Estimates for ideal, clean interfaces

Calculations on AuSn(10-11) (P6_3/mmc) on a ZnTe(100) (F-43m) substrate with ML-estimated r2SCAN+rVV10 (remark: this method failed a lab check: work of separation) yield a work of separation per unit area of 0.82 J m-2.
Calculations on VH2(111) (Fm-3m) on a FePt(101) (P4/mmm) substrate with ML-estimated r2SCAN+rVV10 yield a work of separation per unit area of 3.14 J m-2.
With ML-estimated r2SCAN+rVV10, we obtain for Ta3Al2C(110) (P4_132) on a GaF3(10-14) (R-3c) substrate (remark: this method failed a lab check: work of separation) a work of separation per unit area of 2.26 J m-2.
With ML-estimated r2SCAN+rVV10, we obtain for Fm-3m Ir2P(111) on Fd-3m Ge(111) (remark: this method failed a lab check: work of separation) a work of separation per unit area of 3.13 J m-2.
With ML-estimated r2SCAN+rVV10, we obtain for P-3m1 Pr2O2Se(0001) on P-3m1 Ac2O3(01-11) a work of separation per unit area of 1.41 J m-2.
Calculations on Ir(111) (Fm-3m) on a Ca3BiN(100) (Pm-3m) substrate with ML-estimated r2SCAN+rVV10 (remark: this method failed a lab check: work of separation) yield a work of separation per unit area of 2.05 J m-2.
Calculations on AuSn(0001) (P6_3/mmc) on an YMg(100) (Pm-3m) substrate with ML-estimated r2SCAN+rVV10 yield a work of separation per unit area of 3.52 J m-2.
With ML-estimated r2SCAN+rVV10, we obtain for Au(110) (Fm-3m) on a Ru5Si3(100) (Pbam) substrate a work of separation per unit area of 2.98 J m-2.
Calculations on Pnna GeAsSe(001) on Pnma GdAlO3(100) with ML-estimated r2SCAN+rVV10 yield a work of separation per unit area of 0.31 J m-2.
With ML-estimated r2SCAN+rVV10, we obtain for Mg(0001) (P6_3/mmc) on a Ti3SiC2(0001) (P6_3/mmc) substrate a work of separation per unit area of 2.99 J m-2.
With ML-estimated r2SCAN+rVV10, we obtain for Ta2Si(211) (I4/mcm) on a Na(111) (Im-3m) substrate a work of separation per unit area of 1.29 J m-2.
With ML-estimated r2SCAN+rVV10, we obtain for Fm-3m Au(111) on P21/m PbTi3O7(001) (remark: this method failed a lab check: work of separation) a work of separation per unit area of 0.66 J m-2.
Calculations on a CuAu(101) coating on BaSO4(100) with ML-estimated r2SCAN+rVV10 (remark: this method failed a lab check: a work of adhesion's change between two substrates) yield an interface separation energy of 0.49 J m-2.
Calculations on TbTe(100) (Fm-3m) on a Nb3S4(10-10) (P6_3/m) substrate with ML-estimated r2SCAN+rVV10 yield a work of separation per unit area of 1.22 J m-2.
With ML-estimated r2SCAN+rVV10, we obtain for I4/mcm Hf2Si(001) on P63/mmc MoS2(0001) (remark: this method failed a lab check: work of separation) a work of separation per unit area of 2.09 J m-2.
With ML-estimated r2SCAN+rVV10, we obtain for CuCl(110) (F-43m) on a NaCl(110) (Fm-3m) substrate a work of separation per unit area of 0.56 J m-2.
With ML-estimated r2SCAN+rVV10, we obtain for SrS(100) (Fm-3m) on a CuInTe2(110) (I-42d) substrate a work of separation per unit area of 0.42 J m-2.
With ML-estimated r2SCAN+rVV10, we obtain for Nb2C(100) (Pnma) on an YB6(110) (Pm-3m) substrate a work of separation per unit area of 3.44 J m-2.
Calculations on Fe2B(001) (I4/mcm) on a Cd2GeAs4(001) (Pnma) substrate with ML-estimated r2SCAN+rVV10 (remark: this method failed a lab check: work of separation) yield a work of separation per unit area of 1.73 J m-2.
Calculations on SrWO4(001) (I4_1/a) on a LaAlO3(01-12) (R-3c) substrate with ML-estimated r2SCAN+rVV10 yield a work of separation per unit area of 1.16 J m-2.
Calculations on HfTe5(010) (Cmcm) on a SrMg2Bi2(0001) (P-3m1) substrate with ML-estimated r2SCAN+rVV10 (remark: this method failed a lab check: work of separation) yield a work of separation per unit area of 0.36 J m-2.
With ML-estimated r2SCAN+rVV10, we obtain for a Ta(110) coating on NbSi2(11−21) (remark: this method has passed no lab check, and failed one on pairs that react) an interface separation energy of 4.43 J m-2.
Calculations on MgPd(100) (Pm-3m) on a ThNiSn(110) (F-43m) substrate with ML-estimated r2SCAN+rVV10 (remark: this method failed a lab check: work of separation) yield a work of separation per unit area of 2.97 J m-2.
With ML-estimated r2SCAN+rVV10, we obtain for Fm-3m Pt(110) on P63/mmc MnTe(10-10) (remark: this method failed a lab check: work of separation) a work of separation per unit area of 2.44 J m-2.
Calculations on Co2MnAl(100) (Fm-3m) on a MoS2(0001) (R3m) substrate with ML-estimated r2SCAN+rVV10 (remark: this method failed a lab check: work of separation) yield a work of separation per unit area of 1.54 J m-2.
With ML-estimated r2SCAN+rVV10, we obtain for TiRe(110) (Pm-3m) on a BaMg2P2(0001) (P-3m1) substrate (remark: this method failed a lab check: work of separation) a work of separation per unit area of 1.99 J m-2.
Calculations on a Pt(111) coating on Al-terminated Ti2AlC(0001) with ML-estimated r2SCAN+rVV10 (remark: this method has passed no lab check, and failed one on pairs that react) yield an interface separation energy of 4.92 J m-2.
With ML-estimated r2SCAN+rVV10, we obtain for Hf5Si3(0001) (P6_3/mcm) on a RbHoO2(10-14) (R-3m) substrate (remark: this method failed a lab check: work of separation) a work of separation per unit area of 1.71 J m-2.
Calculations on Co(100) (Fm-3m) on an YCuS2(001) (Pnma) substrate with ML-estimated r2SCAN+rVV10 (remark: this method failed a lab check: work of separation) yield a work of separation per unit area of 1.61 J m-2.
With ML-estimated r2SCAN+rVV10, we obtain for ZrSi(001) (Cmcm) on a Rb2HgO2(110) (I4/mmm) substrate (remark: this method failed a lab check: work of separation) a work of separation per unit area of 1.5 J m-2.
With ML-estimated r2SCAN+rVV10, we obtain for TaP(001) (I4_1md) on a BaHCl(001) (P4/nmm) substrate (remark: this method failed a lab check: work of separation) a work of separation per unit area of 1.05 J m-2.
Calculations on Fe(110) (Im-3m) on a NdPt2(100) (Fd-3m) substrate with ML-estimated r2SCAN+rVV10 yield a work of separation per unit area of 3.54 J m-2.